These calculated values have been blurred a little, so none is exact

Compound & Symmetry & System & Functional & Remark & Result \\
\hline
monoclinic HfO2 & P21/c & C–Ti complex (CO–TiHf) & approximate HSE06 hybrid DFT & C_O–Ti_Hf(+6) may not be converged & transition level above valence band (+6/+4) 1.96 eV \\
w-AlN & - & N-site C (CN) & approximate HSE06 hybrid DFT & - & transition level above valence band (0/-1) 2.21 eV \\
c-BN & - & Mg–vacancy complex (MgB–VN) & approximate HSE06 hybrid DFT & - & transition level above valence band (-1/-2) 5.54 eV \\
ordered Hf0.5Zr0.5O2 & Pc & La–Ti complex (LaZr–TiHf), an ordered alloy & approximate HSE06 hybrid DFT & the host may rearrange around La_Zr–Ti_Hf(+1) & transition level above valence band (+1/0) 0.65 eV \\